To the reader: each result here is what a machine-learned model estimates the named functional would give, not a calculation or measurement. Some random noise has been added.

The estimated HSE06 functional places the binding energy (neutral pair relative to its separate neutral parts, positive if bound) for a single Cl atom replacing As and an interstitial O atom in adjacent positions in the InGaAs2 (P-4m2) lattice at 1.1 eV.
Entry for an interstitial Fe atom sitting between the Au film and the SiGe(001) surface (remark: an idealized interface): estimated r2SCAN interfacial segregation energy = -0.7 eV.
System: a single Cu interstitial at the Ge(111) face beneath a layer of Pt3Si (remark: an idealized interface); functional: estimated r2SCAN; interfacial segregation energy: -1.9 eV.
Evaluating the relaxed interfacial work of separation for an interface holding 3.5 atoms of F per square nanometre between Al(111) and rhombohedral trifluoride-type AlF3(01-12) (remark: not checked against measurements) with estimated r2SCAN gives 1.0 J/m2.
According to estimated HSE06, the neutral complex binding energy for one Mn atom in place of a host Ge atom as a nearest neighbour of vanadium at an interstitial site in SiGe (F-43m) equals 2.95 eV.
The estimated HSE06 functional places the pairwise binding energy for the first-neighbour pair formed by an extra S atom between lattice sites and W at an interstitial site in monoclinic HfO2 (remark: all defects neutral) at 3.8 eV.
We report the estimated r2SCAN segregation energy (minimum dopant energy over interface sites minus its energy within the semiconductor) for the Ta_i defect at the SiGe(001) face beneath a layer of Ga (remark: an idealized interface) as -1.93 eV.
Estimated HSE06 predicts the defect binding energy (pair and separate parts all uncharged, positive means bound) for LaAlO3 (R-3c) with one Ga atom in place of a host La atom sitting right next to Fe at a site normally held by La to be 0.6 eV.
The value we adopt for the estimated HSE06 pair dissociation energy (energy needed to split the neutral pair into isolated neutral defects) of 3C-SiC containing one H atom in place of a host C atom and substitutional Re on the Si site as nearest neighbours is about 1.5 eV.
The estimated r2SCAN prediction for the segregation energy per atom (most stable interface position minus a position inside the semiconductor) of the CuGa2/Ge(110) heterointerface hosting interstitial vanadium (remark: an idealized interface) is -2.76 eV.
Estimated HSE06 | the defect in germanium made by adding the Ta_i defect to the vacancy-centred In2V cluster | incremental binding energy (separate cluster and interstitial minus the combined complex, all neutral) | 2.1 eV
Using estimated HSE06, we find that the pair binding energy for Sn substituting for Si as a nearest neighbour of one Ta atom in an interstitial position in SiGe (remark: all defects neutral) is -0.10 eV.
Going by estimated HSE06, the attachment energy (one extra neutral interstitial joining a neutral cluster, positive if bound) for Ge containing the Nb interstitial attached to the vacancy-centred P3V cluster should be about 3.2 eV.
With the estimated r2SCAN functional, the minimum segregation energy (interface minus semiconductor interior, at the most favourable site) for the TaB/Si(110) heterointerface hosting substitutional As (remark: an idealized interface) works out to about -0.3 eV.
The pairwise binding energy obtained with estimated HSE06 for the nearest-neighbour pair of Si at a site normally held by S and the C-on-W substitution in WS2 (P63/mmc) (remark: all defects neutral) is about 2.55 eV.
When Sn at a site normally held by Si located at the Si(110)/Ti3Pt5 boundary (remark: an idealized interface) is treated with estimated r2SCAN, the segregation energy is -0.64 eV.
Next is Sn on the Si sublattice in the interfacial region of Ni2B/Si(111) (remark: an idealized interface), where estimated r2SCAN puts the minimum segregation energy (interface minus semiconductor interior, at the most favourable site) at about -1.0 eV.
